A fitted model's guesses for possibly hypothetical materials:

When K<sub>2</sub>SiTe<sub>3</sub> (001) (P-1) is calculated with ML-r²SCAN, the ionization potential is 4.71 eV.
When orthorhombic CsO (011)/TiO<sub>2</sub> (100) (P4<sub>2</sub>/mnm) is calculated with ML-r2SCAN+rVV10 with HSE06 band edges, the valence band offset (film relative to the substrate) is 2.32 eV.
We ran ML-r²SCAN on RbZnH3 (C2/c) and found that its ε<sub>∞</sub> (r2SCAN) is 2.86.
When a neutral La vacancy in La2Ni3B (Pmm2) (La-rich) is calculated with ML-r²SCAN, the formation enthalpy is 2.84 eV.
We ran ML-HSE06 on Mg<sub>2</sub>Zn<sub>3</sub>F<sub>10</sub> (Cm) and found that its estimated band gap is 6.82 eV.
We ran ML-r2SCAN with hybrid band edges on Zn<sub>0.7</sub>Er<sub>0.3</sub>O<sub>0.7</sub>N<sub>0.3</sub> on top of GaN (remark: a learned potential made the glass; this method failed a lab check; 4f levels left out) and found that its electron tunneling barrier is -0.30 eV.
When NaAlSnP<sub>2</sub> (Pnma) is calculated with ML-r2SCAN+rVV10, the m<sub>e</sub>* is 0.39 mₑ.
We ran ML-r2SCAN+D4 on P<sub>2</sub>F<sub>4</sub> (P-1) and found that its shear modulus G is 6.1 GPa.
When N at the O position in SrSiO<sub>3</sub> (C2/c) is calculated with ML-r2SCAN with HSE06 band edges (remark: further charges may be stable), the acceptor ionization energy (0/−) is 2.44 eV.
When Ge<sub>25</sub>Sb<sub>5</sub>Te<sub>70</sub> glass is calculated with ML-r2SCAN+D3 (remark: a learned potential made the glass), the formation energy per atom is 0.06 eV per atom.
When Cl at the O position in Zn<sub>2</sub>SnO<sub>4</sub> (Imma) is calculated with ML-r2SCAN with HSE06 band edges (remark: further charges may be stable), the acceptor ionization energy (0/−) is 3.17 eV.
We ran ML-r2SCAN and r2SCAN+rVV10 on BaLi<sub>2</sub>S<sub>2</sub> (I4<sub>1</sub>/amd) and found that its ε<sub>inf</sub> is 4.09.
We ran ML-r2SCAN+rVV10 on KNa<sub>2</sub>Ag<sub>6</sub>Sb<sub>2</sub>P (Cc) and found that its m<sub>e</sub>* is 0.253 mₑ.
We ran ML-r²SCAN on the PdW/Al<sub>2</sub>O<sub>3</sub> interface, with 7 interfacial O atoms per nm² (remark: a learned potential made the glass; this method failed a lab check) and found that its eWF is 5.68 eV.
When Fr<sub>4</sub>NpO<sub>5</sub> (I4) is calculated with ML-r2SCAN+rVV10, the estimated band gap is 1.89 eV.
When 35.1Al<sub>2</sub>O<sub>3</sub>-40.5SiO<sub>2</sub>-24.3MgO glass (mol%) is calculated with ML-r²SCAN (remark: a learned potential made the glass), the estimated band gap (tail states included) is 4.21 eV.
When Cl on O's site in ZnGa2O4 (Fd-3m) is calculated with ML-r2SCAN with HSE06 band edges (remark: further charges may be stable), the charge-state transition level (+/0) referenced to the VBM is 4.40 eV.
When Lu9Si2Sb6Te2Se3 (Immm) is calculated with ML-r²SCAN, the ΔH<sub>f</sub> is -1.31 eV per atom.
When the junction between β-Al<sub>1.25</sub>In<sub>0.25</sub>Ga<sub>0.5</sub>O<sub>3</sub> and β-Al<sub>1.25</sub>In<sub>0.5</sub>Ga<sub>0.25</sub>O<sub>3</sub>, (−201) orientation, at the in-plane lattice constant of β-Al<sub>0.75</sub>Ga<sub>1.25</sub>O<sub>3</sub> is calculated with an ML model of a dielectric-dependent hybrid with spin–orbit coupling (remark: this method failed a lab check), the conduction band offset (second layer relative to the first layer) is -0.19 eV.
When Cd<sub>3</sub>V<sub>2</sub>O<sub>8</sub> (010) (P2<sub>1</sub>) is calculated with ML-r²SCAN, the ionization potential is 7.18 eV.
We ran ML-r²SCAN on CuIn<sub>3</sub>Si<sub>2</sub> (Pm) and found that its estimated band gap is 0.00 eV.
We ran ML-r2SCAN with HSE06 band edges on Si at the Sb position in MgSb<sub>2</sub>O<sub>4</sub> (P6<sub>3</sub>) (remark: further charges may be stable) and found that its acceptor ionization energy (0/−) is 2.43 eV.
We ran ML-r²SCAN on Sr2Mg3Al (R-3m) and found that its bulk modulus B is 31.4 GPa.
When MgScSi<sub>2</sub>Pt (C2/m) is calculated with ML-r²SCAN, the estimated band gap is 0.00 eV.